Estimates from a network trained on simulations (not calculations).

Q: What does ML-r²SCAN+rVV10 give for RbTbS$_2$(10$\bar{1}$4) grown on As$_2$Te$_3$(100) (remark: this method failed a lab check)?
A: The separation work is 0.30 J/m².

Task: estimate the ML-r²SCAN+rVV10 result for the (100) surface of MnPdSb$_6$ [Pn$\bar{3}$].
Answer: surface energy σ 0.70 J/m²

Task: estimate the ML-r²SCAN+rVV10 with HSE06 band edges result for the point defect Ti$_\text{i}$ in Ba$_2$TiO$_4$ [P2$_1$/m] (remark: further charges may be stable).
Answer: acceptor level (−1/0) above E$_v$ 5.01 eV

Q: What does ML-r²SCAN with HSE06 band edges give for the point defect Sm$_\text{Cd}$ in Cd$_4$SiN$_4$ [P2$_1$/c] (remark: further charges may be stable; 4f levels left out)?
A: The donor level (0/+1) above E$_v$ is 1.18 eV.

Q: What does ML-GGA-PBEsol give for SmThGe$_4$ [P31m]?
A: The formation energy from the elements is -0.67 eV atom⁻¹.

Task: estimate the ML-r²SCAN result for BaYCuSeS2 [Cmcm].
Answer: hole eff. mass 0.92 m_e

Task: estimate the ML-r²SCAN+rVV10 result for amorphous Zr58Al36P6 oxide (remark: a learned potential made the glass).
Answer: formation energy E$_f$ -3.44 eV atom⁻¹

Task: estimate the ML-r²SCAN result for amorphous silicon magnesium oxynitride (Si$_{0.89}$Mg$_{0.11}$O$_{1.725}$N$_{0.11}$) (remark: a learned potential made the glass).
Answer: estimated band gap including tail states 4.23 eV

Q: What does ML-HSE06 + spin-orbit coupling give for the ZnS$_{0.5}$Te$_{0.5}$/Zn$_{0.8125}$Cd$_{0.1875}$Te heterojunction, coherently strained to (110)-oriented Ge (remark: this method failed a lab check)?
A: The conduction band offset ΔE$_c$ (positive if lower in the first layer) is -0.06 eV.

Task: estimate the ML-r²SCAN+rVV10 result for amorphous Si$_{0.58}$Y$_{0.26}$Al$_{0.16}$O$_{1.79}$ (remark: a learned potential made the glass).
Answer: density (d) 3.23 g/cm^3

Task: estimate the ML-r²SCAN+rVV10 result for Cs$_2$LiVS$_4$ [Fddd] (at 300 K).
Answer: isotopically pure κ$_{ph}$ 0.59 W/(m K)

Task: estimate the ML-r²SCAN+rVV10 result for ZrS$_3$(001) grown on rhombohedral CuAlO$_2$(01$\bar{1}$2) (remark: this method failed a lab check).
Answer: separation work 0.43 J/m²

Task: estimate the ML model of a dielectric-dependent hybrid + spin-orbit coupling result for BaTiO3/Sr0.5Ca0.5ZrO3 on GdScO3(001) (remark: this method failed a lab check).
Answer: valence band offset ΔE$_v$ (positive if lower in the second layer) 0.86 eV

Task: estimate the ML-r²SCAN+rVV10 result for the (11$\bar{1}$) surface of GaSb$_{15}$F$_{48}$ [Cm].
Answer: surface energy σ 0.31 J/m²

Task: estimate the ML-r²SCAN+D3 result for amorphous As50Te37S13 (remark: a learned potential made the glass).
Answer: energy of formation 0.09 eV atom⁻¹

Task: estimate the ML-r²SCAN with HSE06 band edges result for the point defect Mo$_\text{i}$ in Bi$_2$Mo$_3$O$_{12}$ [P2$_1$/c] (in the growth that favours it most) (remark: further charges may be stable).
Answer: defect formation energy with E$_F$ halfway between the VBM and CBM 1.31 eV